Approximate values from a learned model for real and hypothetical materials (not first-principles results)

## Al5Ti19 (Pmmm), (1 0 1) facet
ML-r2SCAN results
surface energy: 2.04 J m-2

## ZnSr2 (Fm-3m), (1 1 0) facet
ML-r2SCAN results
surface energy: 0.46 J m-2

## Co3HfSi2 (Pmmn), (0 0 1) facet
ML-r2SCAN results
surface energy: 2.41 J m-2

## WP4 (C2/c), (1 0 1) facet
ML-r2SCAN results
surface energy: 1.06 J m-2

## LiRuSb (P4/nmm), (101) surface
ML-r2SCAN results
surface energy: 0.91 J m-2

## BaHf2N (P63/mmc), (10-11) facet
ML-r2SCAN results
surface energy: 0.89 J m-2

## Zr5Sc5As6 (Amm2), (1 1 0) facet
ML-r²SCAN+rVV10 results
surface energy: 1.62 J m-2

## Ti2GeTa (Cmcm), (1 3 0) facet
ML-r²SCAN+rVV10 results
surface energy: 2.46 J m-2

## Sc4Pd25Mo3 (Pm-3m), (1 0 0) facet
ML-r2SCAN results
surface energy: 1.81 J m-2

## Cu2AgSbS4 (I-42m), (3 0 1) facet
ML-r²SCAN+rVV10 results
surface energy: 0.49 J m-2

## Ta3Ge (P63/mmc), (10-11) surface
ML-r2SCAN results
surface energy: 2.27 J m-2

## Ga3Ni2Y (P6/mmm), (11-20) facet
ML-r2SCAN results
surface energy: 1.48 J m-2

## Ho3GaS6 (Cmc21), (110) surface
ML-r2SCAN results
surface energy: 0.62 J m-2

## MnNiBi2O6 (C2/c), (2 0 1) facet
ML-r²SCAN+U+rVV10 results
surface energy: 1.22 J m-2

## Ca3YSb3 (Pnma), (3 0 1) facet
ML-r²SCAN+rVV10 results
surface energy: 0.84 J m-2

## UAcCs2O6 (Fm-3m), (2 1 1) facet
ML-r2SCAN results
surface energy: 0.73 J m-2

## Zr3Th2Al5C4N6 (Cm), (0 0 1) facet
ML-r2SCAN results
surface energy: 1.41 J m-2

## Mg3Mn2 (Fdd2), (1 0 0) facet
ML-PBEsol results
surface energy: 1.23 J m-2

## WLiKO4 (P3m1), (11-20) facet
ML-r2SCAN results
surface energy: 0.37 J m-2

## C6H5BKN3 (P-1), (0 1 0) facet
ML-r²SCAN+rVV10 results
surface energy: 0.15 J m-2

## Pd3Cu2Sn3 (P63/mcm), (10-10) facet
ML-r2SCAN results
surface energy: 0.89 J m-2

## La3AsO (Pm-3m), (2 2 1) facet
ML-r2SCAN results
surface energy: 0.79 J m-2

## LaO3H3 (P63/m), (11-20) facet
ML-r2SCAN results
surface energy: 0.40 J m-2

## In2TcB2 (P-1), (011) surface
ML-r2SCAN results
surface energy: 0.79 J m-2